# ML estimates for materials that may not exist (not calculations)

crystal; space group; theory; remark; predicted direct gap E_g^dir [eV]
Tl2SnGeBr6; Cm; ML-DFT-HSE06; -; 2.77
wesselsite (strontium copper tetrasilicate); -; ML-DFT-r2SCAN; -; 2.18
Ti4NiO10; Pm; ML-DFT-HSE06; -; 2.17
Au3Cu7Ga6In2Al2Se20; P-1; ML-DFT-r2SCAN; -; 0.55
ZnS2C2N2; P-1; ML-r2SCAN+rVV10; -; 3.72
ThLiCl5; C2/c; ML-r2SCAN+rVV10; -; 4.59
RaMnV2O8; C2/m; ML-r2SCAN+U; -; 2.36
Fr2KCrCl6; Fm-3m; ML-r2SCAN+U+rVV10; -; 3.11
RbTl3Se2; C2/m; ML-r2SCANh; -; 1.66
strontium bromoiodide; C2/m; ML-r2SCAN+rVV10; -; 4.57
AlMg2AgTe4; I-42m; ML-r2SCAN+rVV10; -; 2.31
HgBe7Po4Te4; C2; ML-DFT-HSE06; -; 2.20
AuFe2ScS5; Pmc21; ML-r2SCAN+rVV10; -; 0.76
Ni5CuLa12O24; P-1; ML-r2SCAN+U; -; 1.22
Be7SnW8O32; P-43m; ML-DFT-r2SCAN; -; 2.27
BaNaBr3; R3c; ML-DFT-HSE06; -; 5.77
Ga2W3O10(TeO3)2; C2/c; ML-DFT-r2SCAN; -; 3.36
Al3LaCaO7; Cmm2; ML-DFT-r2SCAN; -; 5.07
Ba2Sr2SiP4; Amm2; ML-DFT-HSE06; -; 1.25
Zn2SiC2; P-4m2; ML-r2SCAN+rVV10; -; 0.87
Ca2CdLa2O6; R-3m; ML-r2SCAN+U; -; 3.47
ErKSe2; R-3m; ML-DFT-HSE06; 4f levels left out; 3.70
Rb9Er2H39Ir8; P3m1; ML-DFT-r2SCAN; 4f levels left out; 3.06
Pr4Zn5Si4Ni10O34; P21; ML-DFT-HSE06; 4f levels left out; 1.71
MgCd2HgTe4; P21; ML-r2SCAN+rVV10; -; 1.19
C10H16MgO14; P2/m; ML-DFT-HSE06; -; 3.89
glaserite-type Mo2NaK3O8; P-3m1; ML-DFT-r2SCAN; -; 5.06
Ag5GeVS7; P42/mmc; ML-DFT-r2SCAN; -; 0.71
SnInCsF6; P312; ML-DFT-r2SCAN; -; 4.22
ZrSrNSF; Amm2; ML-DFT-r2SCAN; -; 2.05
MoGeF6; P-1; ML-DFT-HSE06; -; 2.38
C5H13GeO; P212121; ML-DFT-HSE06; -; 5.87